| crystal | symmetry | case | theory | remark | formation energy (E_F = E_g/2) [eV] |
|---|---|---|---|---|---|
| FeZn4Se4S | Imm2 | In on Fe's site, in the growth that favours it most | ML-r²SCAN with HSE06 band edges | further charges may be stable | 0.73 |